Estimates from a network trained on simulations for materials that may not exist (not calculations).

Compound; Space group; System; Theory; Remark; Result
O8Pb2Ti3(010) surface; P21/m; -; ML-DFT-r2SCAN; -; ionization potential 5.57 eV
AgPt on amorphous ZrO2 with 2 O/nm² between them; -; -; ML-DFT-r2SCAN; "a learned potential made the glass; this method failed a lab check"; effective work function 5.13 eV
AsZr2; P-62m; -; ML-DFT-r2SCAN; -; formation energy -0.99 eV per atom
GeSe2; P21/c; chlorine dopant on a selenium site; ML-DFT-HSE06; further charges may be stable; transition level above valence band (0/-1) 1.53 eV